Compound, Space group, System, Theory, Remark, Result
SbI homobilayer, -, -, ML-r2SCAN+rVV10, this method failed a lab check, separation work 0.230 J m⁻²
NaInCr4S8, F-43m, interstitial S, ML-r2SCAN+rVV10 with HSE06 band edges, further charges may be stable, E(+/0) - E_VBM 0.62 eV
Ca1 Cu2 O3, "Pmmn, No. 59", -, ML-r2SCAN+U+rVV10, without LO-TO splitting, highest phonon wavenumber at q = 0 (without LO–TO splitting) 636 1/cm
Cs2PbCr2Se8, R-3m, "(01-12) surface, from the bulk band edges", ML-r2SCAN, -, ionization energy 4.96 eV
Pd(100) [Fm-3m] contact on BaAgP(10-12) [P63/mmc], -, -, ML-r2SCAN+rVV10 with HSE06 band edges, this method failed a lab check, ΦBn 0.50 eV
Co1 Fe15 Ti12 Y3 Zr1, "P-1, No. 2", -, ML-r2SCAN, -, ωp 2.35 eV
Fe2 Ga5, "C2/m, No. 12", -, ML-r2SCAN, -, ωp 2.71 eV
Rh3Ir gate electrode on amorphous HfSiO4, -, -, ML-r2SCAN, a learned potential made the glass; this method failed a lab check, metal gate effective work function 4.97 eV
Al2 La8 Sn1, "Immm, No. 71", -, ML-r2SCAN, -, E_form -0.32 eV/atom
Cs6 Cu3 F19 I1 Li1, "P-1, No. 2", -, ML-HSE06, -, estimated band gap Eg 1.55 eV
Cd gate electrode on amorphous Al2O3, -, -, ML-r2SCAN, a learned potential made the glass; this method failed a lab check, metal gate effective work function 3.81 eV
W(110)/TaN-terminated Ta2N(10−11) (ε-Fe2N structure) interface, -, -, ML-r2SCAN+rVV10, this method failed a lab check, work of interfacial separation per unit area 3.93 J m⁻²
"interface of PbZr0.5Hf0.5O3 with SrHf0.5Ti0.5O3, (001) orientation, at the in-plane lattice constant of PrScO3", -, -, an ML model of a dielectric-dependent hybrid+SOC, this method failed a lab check, valence band offset (first layer relative to the second layer) 1.00 eV
Ir1 Mn1 Pd4 Ti1, "P6/mmm, No. 191", -, ML-r2SCAN, -, ωp 3.61 eV
Ge1 Na2 O1 Se2, "P-1, No. 2", T = 300 K, ML-r2SCAN, -, lattice thermal conductivity without isotope scattering 1.03 W/(m K)
"non-crystalline Nb2O5-SiO2-CaO (42.9 mol% Nb2O5 and 11.4 mol% CaO, balance SiO2)", -, -, ML-r2SCAN with HSE06's shift, a learned potential made the glass; this method failed a lab check, estimated Tauc optical gap 4.41 eV
GaSb/In0.0625Al0.9375As on In0.25Ga0.75As(001), -, -, ML-HSE06+SOC, this method failed a lab check, valence band offset (first layer relative to the second layer) 1.53 eV
Bi2 Br1 O4 Sm1, "P4/mmm, No. 123", hafnium at the samarium position, "an ML model of the study of a defect (r2SCAN, against HSE06's band edges, with one trapped carrier's self-interaction removed)", further charges may be stable, ΔHf of the defect at EF = E_VBM + Eg/2 in its most favorable growth limit -0.50 eV
Fe1 Ni1 Pt5 Si4 Zn2, "P-3m1, No. 164", -, ML-r2SCAN, -, shear modulus G 46.3 GPa
potassium hexafluoroantimonate(V), "R-3, No. 148", (11-20) slab, ML-r2SCAN, -, ionization energy 10.27 eV
LiBi3Y3Al3Te2Se12, P3, -, ML-r2SCAN+rVV10, -, bulk modulus K 33.6 GPa
Be3 Mg16 O20 Zn1, "Imm2, No. 44", -, ML-GW (G₀W₀@r2SCAN), -, estimated band gap Eg 7.31 eV
(01-15)-oriented Al2 Hf1 Mo1 Nb4 surface, "R-3m, No. 166", -, ML-PBEsol, -, WF 4.03 eV
Al(001)/Li2SiO3(100) (lithium metasilicate structure) interface, -, -, ML-r2SCAN+rVV10 with HSE06 band edges, -, ΦBn 2.75 eV